A fitted model's guesses for materials that may not exist:

ML-r2SCAN with HSE06 band edges run on Sc5Si3/In2AsP (001) stack (remark: this method failed a lab check) finished: ΦBn = -0.18 eV